{"formula": "InFe10Co3Pt3Rh5", "sg": "I-4m2", "xc": "ML-r2SCAN meta-GGA", "interband ε2 (0.75 eV)": 29.5}
{"formula": "Mn3PtSi2", "sg": "P4mm, tetragonal", "xc": "ML-r2SCAN meta-GGA", "interband ε2 (0.75 eV)": 34.6}
{"formula": "CaRuIr2Si2", "sg": "Imma", "xc": "ML-r2SCAN meta-GGA", "interband ε2 (0.75 eV)": 37.0}
{"formula": "Sc5Ni2Ag10Rh3", "sg": "P31m, trigonal", "xc": "ML-r2SCAN meta-GGA", "interband ε2 (0.75 eV)": 52}
{"formula": "Hf3Rh5", "sg": "Cmmm, orthorhombic", "xc": "ML-r2SCAN meta-GGA", "interband ε2 (0.75 eV)": 42.3}
{"formula": "Hf3Pd2Ag3", "sg": "P-62m, hexagonal", "xc": "ML-r2SCAN meta-GGA", "interband ε2 (0.75 eV)": 53}
{"formula": "Sr2AuZn2", "sg": "C2/m, monoclinic", "xc": "ML-r2SCAN meta-GGA", "interband ε2 (0.75 eV)": 52}
{"formula": "Ta2Pd4Ga3Al", "sg": "P-4m2, tetragonal", "xc": "ML-r2SCAN meta-GGA", "interband ε2 (0.75 eV)": 39.4}
{"formula": "CaLa7Bi4TePt3", "sg": "R-3m, rhombohedral", "xc": "ML-r²SCAN+rVV10", "interband ε2 (0.75 eV)": 10.6}
{"formula": "CaTi2Cu4", "sg": "I4/mmm, tetragonal", "xc": "ML-r2SCAN meta-GGA", "interband ε2 (0.75 eV)": 40.7}
{"formula": "Hf4InSnB2", "sg": "P-6m2, hexagonal", "xc": "ML-r2SCAN meta-GGA", "interband ε2 (0.75 eV)": 25.5}
{"formula": "YCoRh", "sg": "Imma", "xc": "ML-r2SCAN meta-GGA", "interband ε2 (0.75 eV)": 46.8}
{"formula": "Zr2Fe2In3", "sg": "C2/m, monoclinic", "xc": "ML-r2SCAN meta-GGA", "interband ε2 (0.75 eV)": 41.3}
{"formula": "Sc3Pd4Al7", "sg": "C2/m, monoclinic", "xc": "ML-r2SCAN meta-GGA", "interband ε2 (0.75 eV)": 62}
{"formula": "Nd2AgHg3", "sg": "Fmmm, orthorhombic", "xc": "ML-r2SCAN meta-GGA", "interband ε2 (0.75 eV)": 38.2}
{"formula": "Ti2Co2Pd13Au5", "sg": "Cm, monoclinic", "xc": "ML-r2SCAN meta-GGA", "interband ε2 (0.75 eV)": 63}